Machine-learned estimates follow: all values approximate what the named method would give, and none is a calculation or measurement. Some random noise has been added.

Modelling a defect pair of a Cl dopant on an O site and interstitial O in theta-Al₂O₃ with surrogate HSE06 hybrid DFT, one finds that the binding energy (positive if they attract) (between neutral defects) is 2.8 eV.
Here the binding energy E$_{b}$ (energy cost of separating the pair) for neutral pair from neutral constituents for a gold–hydrogen defect pair (Au$_\text{Ge}$–H$_\text{Ge}$) in α-germanium is given by surrogate HSE06 hybrid DFT as about 0.8 eV.
Entry for Ir (001)/ruthenium diboride-structured RuB2 (110) with 9.1e14 O atoms per square centimetre between film and substrate (remark: not checked against measurements): surrogate r2SCAN meta-GGA interfacial work of separation (both surfaces relaxed, impurity retained by the one that binds it more strongly) = about 0.7 J/m2.
For reference, the surrogate r2SCAN meta-GGA bulk-to-interface segregation energy for one Ni atom in an interstitial position located at the Ge (001)/TaN boundary (remark: an idealized interface) is -1.8 eV.
With exchange and correlation described by surrogate HSE06 hybrid DFT, the binding energy (positive if they attract) (between neutral defects) for a vacancy of O next to interstitial Pt in bixbyite In2O3 (Ia-3) is 3.0 eV.
Result for the complex formed by a copper interstitial defect and a carbon interstitial defect (Cu$_{\mathrm{i}}$–C$_{\mathrm{i}}$) in quartz-type germanium(IV) oxide, surrogate HSE06 hybrid DFT level, E$_b$ for neutral defects (isolated defects minus complex): 3.1 eV.
Going by surrogate HSE06 hybrid DFT, the pairing energy (isolated defects minus complex) for neutral defects for copper at a substitutional site complexed with nitrogen at a substitutional site (Cu_Si–N_Si) in diamond cubic Si should be 2.13 eV.
System: interstitial O sitting between the LaGe film and the Si (111) surface (remark: an idealized interface); functional: surrogate r2SCAN meta-GGA; dopant segregation energy (positive if the dopant prefers the semiconductor interior to every interface site): -1.0 eV.
Note that the surrogate HSE06 hybrid DFT binding energy (positive if they attract) (between neutral defects) for the tantalum-fluorine pair (Taᵢ–F_Ge) in zinc-blende Si₀.₅Ge₀.₅ (alloy in an ordered configuration) is 2.6 eV.
For the dopant segregation energy (positive if the dopant prefers the semiconductor interior to every interface site) of the Nb interstitial at the boundary between Ge (111) and a film of GdSi2 (remark: an idealized interface), surrogate r2SCAN meta-GGA yields -2.3 eV.
The table lists the surrogate HSE06 hybrid DFT neutral-state binding energy for one Nb atom in place of a host Te atom with the Y_Te substitutional defect as its nearest neighbour in single-layer MoTe2 as about 0.47 eV.
Evaluating the relaxed work of separation (cost per unit area of detaching the film, with the impurity on the more favourable face) for wurtzite-structured AlN (11-20) covered first with S at a dose of 4.7e14 cm^-2 and then with Sb (0001) (remark: not checked against measurements) with surrogate r2SCAN meta-GGA gives 0.0 J/m2.
